Please note that all values here are machine-learned estimates of the indicated method's results, not actual calculations or measurements. Some random noise has been added.

For reference, the surrogate HSE06 binding energy (energy released when two neutral defects form a neutral pair) for Cr occupying one Si site as a nearest neighbour of the Ni_i defect in SiGe is 1.62 eV.
In this work, the bulk-to-interface segregation energy for one Cr atom in an interstitial position at the Si(111) face beneath a layer of YGe (remark: an idealized interface) at the surrogate r2SCAN level is about -1.72 eV.
Surrogate HSE06 | the Al_i defect held at a vacancy whose nearest neighbours include four Se in germanium | interstitial binding energy (relative to the existing neutral cluster and a distant neutral interstitial, positive if bound) | 2.2 eV
Note on the nearest-neighbour configuration of a single Br atom replacing Si and substitutional Pd on the Si site in Si: defect binding energy (pair and separate parts all uncharged, positive means bound) with surrogate HSE06 is 2.5 eV.
The surrogate HSE06 data give the pair binding energy for Cu on the Ge sublattice and the Hf interstitial on neighbouring sites in SiGe, ordered as zinc blende (the real alloy is random) (remark: all defects neutral) as about 1.9 eV.
